Machine-learning estimates, not calculations

Fm-3m Pt(110) on Fdd2 PtF4(110) by ML-estimated r2SCAN+rVV10 (remark: this method failed a lab check: work of separation) -> ideal work of separation (W_sep) 1.48 J/m²
I4/mmm ZrAl3(001) on P63/mmc Nb2AlC(0001) by ML-estimated r2SCAN+rVV10 -> ideal work of separation (W_sep) 4.3 J/m²
NiAs(10-10) (P6_3/mmc) deposited on Bi2MgO6(101) (P4_2/mnm) by ML-estimated r2SCAN+rVV10 (remark: this method failed a lab check: work of separation) -> ideal work of separation (W_sep) 2.6 J/m²
TiSi2(001) (C54 type) with a Cd(0001) overlayer by ML-estimated r2SCAN+rVV10 (remark: this method has passed no lab check, and failed one on pairs that react) -> separation work 1.57 J/m²
HfTe2(0001) (P-3m1) deposited on TaSi2(0001) (P6_422) by ML-estimated r2SCAN+rVV10 -> ideal work of separation (W_sep) 0.85 J/m²
LaRh(001) (Cmcm) deposited on Pd3B(001) (Pnma) by ML-estimated r2SCAN+rVV10 -> ideal work of separation (W_sep) 2.96 J/m²
P-3m1 TiS2(0001) on Fm-3m TbN(100) by ML-estimated r2SCAN+rVV10 -> ideal work of separation (W_sep) 0.99 J/m²
YNi2(100) (Fd-3m) deposited on LuRh2(110) (Fd-3m) by ML-estimated r2SCAN+rVV10 -> ideal work of separation (W_sep) 3.56 J/m²
P6/mmm YCo5(0001) on Pn-3m Cu2O(110) by ML-estimated r2SCAN+rVV10 (remark: this method failed a lab check: work of separation) -> ideal work of separation (W_sep) 2.43 J/m²
C(110) (diamond type) with a Ga(010) overlayer by ML-estimated r2SCAN+rVV10 (remark: this method failed its lab check) -> separation work 3.19 J/m²
Pm-3m NbRh3(110) on Fd-3m LuRh2(110) by ML-estimated r2SCAN+rVV10 -> ideal work of separation (W_sep) 5.08 J/m²
RbTmS2(10-11) (R-3m) deposited on Li2AgSb(110) (F-43m) by ML-estimated r2SCAN+rVV10 -> ideal work of separation (W_sep) 0.7 J/m²
Pd(111) (Fm-3m) deposited on ThS2(100) (Pnma) by ML-estimated r2SCAN+rVV10 (remark: this method failed a lab check: work of separation) -> ideal work of separation (W_sep) 1.98 J/m²
SrCaSn(001) (Pnma) deposited on NaMgAs(001) (P4/nmm) by ML-estimated r2SCAN+rVV10 -> ideal work of separation (W_sep) 0.65 J/m²
TaSi2(10-10) (P6_422) deposited on Gd2BiO2(001) (I4/mmm) by ML-estimated r2SCAN+rVV10 -> ideal work of separation (W_sep) 2.9 J/m²
NaBiO3(0001) (R-3) deposited on Sr3P2O8(0001) (R-3m) by ML-estimated r2SCAN+rVV10 -> ideal work of separation (W_sep) 1.36 J/m²
Nb5N6(10-10) (P6_3/mcm) deposited on BaI2(100) (Pnma) by ML-estimated r2SCAN+rVV10 (remark: this method failed a lab check: work of separation) -> ideal work of separation (W_sep) 0.92 J/m²
Ti2GaC(0001) (P6_3/mmc) deposited on Ta(110) (Im-3m) by ML-estimated r2SCAN+rVV10 -> ideal work of separation (W_sep) 4.85 J/m²
Bi2Ru2O7(111) (Fd-3m) deposited on HfS2(0001) (P-3m1) by ML-estimated r2SCAN+rVV10 (remark: this method failed a lab check: work of separation) -> ideal work of separation (W_sep) 0.77 J/m²
Sr2SnS4(010) (Ama2) deposited on ZnAl2S4(110) (Fd-3m) by ML-estimated r2SCAN+rVV10 -> ideal work of separation (W_sep) 0.79 J/m²
CoSi(100) (P2_13) deposited on CsH(100) (Fm-3m) by ML-estimated r2SCAN+rVV10 (remark: this method failed a lab check: work of separation) -> ideal work of separation (W_sep) 1.45 J/m²
RhTe(10-10) (P6_3/mmc) deposited on TiAl3(112) (I4/mmm) by ML-estimated r2SCAN+rVV10 -> ideal work of separation (W_sep) 1.81 J/m²
ScS(100) (Fm-3m) deposited on TiSi2(021) (Cmcm) by ML-estimated r2SCAN+rVV10 -> ideal work of separation (W_sep) 1.42 J/m²
P4/mmm CoPt(001) on P-3m1 La2O2S(01-11) by ML-estimated r2SCAN+rVV10 (remark: this method failed a lab check: work of separation) -> ideal work of separation (W_sep) 1.73 J/m²
R-3m RbTmO2(0001) on Cmc21 BaMgF4(010) by ML-estimated r2SCAN+rVV10 -> ideal work of separation (W_sep) 0.29 J/m²
Ba3SnO(110) (Pm-3m) deposited on GaSb(110) (F-43m) by ML-estimated r2SCAN+rVV10 (remark: this method failed a lab check: work of separation) -> ideal work of separation (W_sep) 0.81 J/m²
La(111) (Fm-3m) deposited on Ni3P(110) (I-4) by ML-estimated r2SCAN+rVV10 -> ideal work of separation (W_sep) 2.91 J/m²
CaSO4(100) (Cmcm) deposited on CaAgP(0001) (P-62m) by ML-estimated r2SCAN+rVV10 -> ideal work of separation (W_sep) 0.83 J/m²
Ti3AlN(100) (Pm-3m) deposited on Li3NbO4(100) (I-43m) by ML-estimated r2SCAN+rVV10 (remark: this method failed a lab check: work of separation) -> ideal work of separation (W_sep) 2.48 J/m²
Cmcm NiB(111) on Fm-3m RbF(100) by ML-estimated r2SCAN+rVV10 (remark: this method failed a lab check: work of separation) -> ideal work of separation (W_sep) 0.36 J/m²
Fd-3m SrPd2(100) on Pnma PdSi(011) by ML-estimated r2SCAN+rVV10 -> ideal work of separation (W_sep) 2.77 J/m²
Cd(0001) (P6_3/mmc) deposited on CaCO3(10-11) (R-3c) by ML-estimated r2SCAN+rVV10 (remark: this method failed a lab check: work of separation) -> ideal work of separation (W_sep) 0.4 J/m²